Predictions of a model fitted to DFT:

| Compound | Functional | Unrelaxed work of separation [J/m²] |
|---|---|---|
| ML palladium disulfide/zirconium silicon telluride interface | ML-r2SCAN+rVV10 | 0.27 |
| ML lead iodide/hafnium(0001) interface | ML-r2SCAN+rVV10 | 2.65 |
| ML MoSi2N4/arsenic(01-12) interface | ML-r2SCAN+rVV10 | 0.32 |
| ML tin selenide/gold(100) interface | ML-r2SCAN+rVV10 | 1.02 |
| ML bismuth selenide/HfSiS interface | ML-r2SCAN+rVV10 | 0.30 |
| monolayer MoTe2 on ZrSiSe | ML-r2SCAN+rVV10 | 0.31 |
| ML bismuth oxychloride/cobalt(10-10) interface | ML-r2SCAN+rVV10 | 0.54 |
| ML indium monoselenide/tantalum diselenide interface | ML-r2SCAN+rVV10 | 0.24 |
| ML platinum diselenide/nickel(100) interface | ML-r2SCAN+rVV10 | 1.83 |
| ML zirconium disulfide/nickel(100) interface | ML-r2SCAN+rVV10 | 2.08 |
| ML MoSSe (Se side down)/yttrium(10-10) interface | ML-r2SCAN+rVV10 | 1.78 |
| ML tungsten diselenide/gold(111) interface | ML-r2SCAN+rVV10 | 0.62 |
| ML platinum ditelluride/nickel disilicide (110) interface | ML-r2SCAN+rVV10 | 0.65 |
| monolayer SnS2 on PdBi2 | ML-r2SCAN+rVV10 | 0.43 |
| ML hafnium disulfide/magnesium(10-10) interface | ML-r2SCAN+rVV10 | 0.83 |
| ML lead iodide/rhenium(0001) interface | ML-r2SCAN+rVV10 | 0.68 |
| monolayer phosphorene on Cu(110) | ML-r2SCAN+rVV10 | 1.67 |
| monolayer α-In2Se3 (tetrahedral In down) on Cu(100) | ML-r2SCAN+rVV10 | 0.85 |
| ML α-In2Se3 (tetrahedral indium down)/zirconium carbide (100) interface | ML-r2SCAN+rVV10 | 0.42 |
| ML platinum diselenide/nickel ditelluride interface | ML-r2SCAN+rVV10 | 0.32 |
| ML h-BN/molybdenum(110) interface | ML-r2SCAN+rVV10 | 1.35 |
| monolayer phosphorene on Os(10-10) | ML-r2SCAN+rVV10 | 5.03 |
| ML MoSSe (S side down)/gold(110) interface | ML-r2SCAN+rVV10 | 0.83 |
| monolayer WS2 on Cd(10-10) | ML-r2SCAN+rVV10 | 0.40 |